Estimates, from a fitted model

Columns: ML-estimated band gap energy [electron volts]; ML-estimated highest phonon frequency [meV]; ML-estimated melting point T_m [K]; ML-estimated ion-clamped dielectric constant; ML-estimated modulus of elasticity [gigapascals]
Ge₀.₃₈Zr₀.₆₂O₂: 5.35 97.9 2045 4.45 260
SrMnIrO₅: 0.33 91.4 1556 7.1 131
TbBePO: 2.01 82.5 2215 7.2 190
CuInSiTe₄: 1.21 43.4 1002 9.6 46.1
TiRh₀.₉₇Ni₀.₀₃Sn: 0.35 31.1 1589 22.0 135
FeGeAs₂: 0.44 36.7 1028 19.6 112
KNi₂BCl₂O₃: 3.67 149 1208 2.83 48.2
Sm₁.₆Tm₀.₄Te₃: 0.54 20.9 1709 11.5 66
Sn₀.₃₁Al₀.₆₉O₂ (P4₂/mnm, tetragonal): 5.35 102 2005 3.42 320
RbNaPt₃Se₄: 1.38 31.4 1046 7.3 24.6
La₄Ti(SeO)₄: 0.51 68.2 1838 6.9 92
Rb₂TiCdO₄: 3.89 95.3 1368 3.14 51
HoAgMnAs₂: 0.60 28.9 1418 12.9 95
VCo₀.₇Rh₀.₃O₄ (P4₂/mnm, tetragonal): 1.40 113 1316 5.6 122
K₃SmAs₁.₅Ta₀.₅S₈: 2.16 56.9 1009 4.51 27.2
BaAg0.2Cu0.8SbSe3: 1.44 28.6 1009 8.6 45.6
Sn0.8Cr0.2Cl2: 2.48 38.3 600 4.66 25.9
F₂: 6.13 137 78.0 2.24 8.9
Fe₂Sn₀.₀₄Ge₀.₉₆S₄: 1.05 52.2 1297 9.0 78
AgH₀.₂₂I₀.₇₈ (P6₃mc, hexagonal): 2.31 104 642 5.3 17.3
CdAg₂GeSe₄: 1.42 34.6 1073 7.5 39.8
Li₂Cu₂Si₆O₁₅: 3.66 148 1401 2.56 98
Ge0.96Si0.04: 0.76 46.8 994 15.8 116
Fe₀.₆₈Zn₀.₃₂O: 2.02 60.8 1617 4.85 142